Surrogate-model predictions

{"formula": "silicon", "case": "Sr substituting for Si in the first coordination shell of Ge substituting for Si", "xc": "estimated HSE06", "remark": "shallow levels aren't counted", "0/-1 transition level relative to the CBM (downward) [eV]": 0.25}
{"formula": "zinc-blende ZnS", "sg": "F-43m", "case": "nearest-neighbour pair of the Nb-on-Zn substitution and Ti at a site normally held by Zn", "xc": "surrogate HSE06", "binding energy (positive if they attract) (Nb_Zn(+1) + Ti_Zn(+1) → Nb_Zn–Ti_Zn(+2)) [eV]": -0.27}
{"formula": "θ-Al2O3", "case": "complex of F at a site normally held by O and Mo substituting for Al at nearest-neighbour separation", "xc": "ML-estimated HSE06", "energy gain upon F_O(-1) + Mo_Al(-1) → F_O–Mo_Al(-2) [eV]": 1.65}
{"formula": "β-Ga2O3", "case": "nearest-neighbor pair of molybdenum on the gallium site and an indium atom occupying a gallium site", "xc": "ML-estimated HSE06", "binding energy associated with In_Ga(0) + Mo_Ga(+2) → In_Ga–Mo_Ga(+2) [eV]": -0.03}
{"formula": "monoclinic HfO2", "case": "B_Hf-Br_O complex", "xc": "estimated HSE06", "binding energy of the pair in charge state -1 [eV]": 2.32}
{"formula": "4H-SiC", "case": "Sb on C's site next to interstitial N", "xc": "surrogate HSE06", "neutral binding energy [eV]": 1.63}
{"formula": "Hf0.5Zr0.5O2 in hafnia's polar orthorhombic form, with Hf and Zr in alternate (001) planes", "case": "complex of Ag on the Hf site and N substituting for O", "xc": "surrogate HSE06", "stabilization energy of the pair in Ag_Hf(-1) + N_O(+5) → Ag_Hf–N_O(+4) [eV]": 3.17}
{"formula": "alpha-quartz GeO2", "case": "complex of substitutional manganese on the germanium sublattice and selenium replacing an oxygen atom", "xc": "ML-predicted HSE06", "remark": "shallow levels aren't counted", "transition level above valence band (+2/+1) [eV]": 0.99}
{"formula": "zincblende BN", "case": "pair made of B-site Ta and a vanadium interstitial defect", "xc": "ML-predicted HSE06 hybrid DFT", "binding energy E_b for Ta_{B} (q = 0) + vanadium_{i} (q = +1) -> (Ta_{B}–vanadium_{i}) (q = +1) (isolated defects minus complex) [eV]": 2.15}
{"formula": "zinc-blende GaAs", "case": "S on As's site next to Sc on Ga's site", "xc": "ML-predicted HSE06", "Fermi-level-dependent binding energy at mid-gap [eV]": 0.28}
{"formula": "hafnon, HfSiO4", "case": "substitutional Br on the O sublattice diffusing with a O vacancy [+3]", "xc": "estimated HSE06", "activation energy for migration [eV]": 3.04}
{"formula": "α-quartz SiO2", "case": "interstitial Na atom next to an extra N atom between lattice sites", "xc": "ML-estimated HSE06", "remark": "shallow levels aren't counted", "transition level above valence band (0/-2) [eV]": 7.56}
{"formula": "wurtzite ZnO", "case": "Si replacing an O atom beside Ba replacing a Zn atom", "xc": "ML-HSE06", "binding energy (positive if they attract) (between neutral defects) [eV]": 0.08}
{"formula": "zircon, ZrSiO4", "case": "Zr replacing a Si atom next to an O_i interstitial", "xc": "ML-predicted HSE06", "remark": "shallow levels aren't counted", "transition level above valence band (+1/0) [eV]": 1}
{"formula": "wurtzite GaN", "case": "complex of a C_i interstitial and a Li atom at an interstitial site", "xc": "ML-estimated HSE06", "binding energy (positive if they attract) (C_i(-1) + Li_i(+1) → C_i–Li_i(0)) [eV]": 1.26}
{"formula": "Si3N4", "sg": "P63/m", "case": "Te migration by the vacancy mechanism, β-phase, on N's site, paired with a vacancy of N, charge 0", "xc": "ML-estimated r2SCAN", "migration energy [eV]": 5.14}